Surrogate-model predictions

P63mc BeO(11-20) on Pnma GeS(100); ML-estimated r²SCAN+rVV10; interfacial work of separation 0.34 J/m²